Machine-learning estimates, not calculations

formula	symmetry	system	method	remark	result
baddeleyite (ZrO2)	-	Sr on Zr's site next to Te on O's site	ML-predicted HSE06	-	equilibrium binding energy at the conduction band's bottom 0.58 eV
A-type La2O3	-	one Cu atom in place of a host La atom paired with Hf occupying one La site at nearest-neighbour distance	surrogate HSE06	shallow levels aren't counted	transition level above valence band (-1/-3) 4.97 eV
rutile GeO2	-	first-neighbour pair formed by the Ga_Ge substitutional defect and an interstitial Li atom	ML-predicted HSE06	-	binding energy (Fermi level at the conduction band's bottom) 0.53 eV
4H-SiC	-	Hf on C's site next to Se on C's site	ML-HSE06	-	binding energy (positive if they attract) (between neutral defects) 0.36 eV
wurtzite GaN	P63mc	K interstitial beside a C atom occupying a N site	surrogate HSE06	shallow levels aren't counted	thermodynamic +1/0 level above the valence band 0.38 eV
bixbyite In2O3	Ia-3	one Fe atom in place of a host In atom and one Ga atom in place of a host In atom side by side	ML-estimated HSE06	shallow levels aren't counted	(+1/0) level measured from the valence band maximum 0.6 eV
sapphire (Al2O3)	-	F interstitial with Fe occupying one Al site as its nearest neighbour	surrogate HSE06	-	binding energy (positive if they attract) (Fe_Al(+1) + F_i(+1) → Fe_Al–F_i(+2)) 0.01 eV
alpha-quartz SiO2	-	one K atom in an interstitial position and a single Y atom replacing Si on neighbouring sites	estimated HSE06	-	binding energy (positive if they attract) (Y_Si(+1) + K_i(+1) → Y_Si–K_i(+2)) 0.33 eV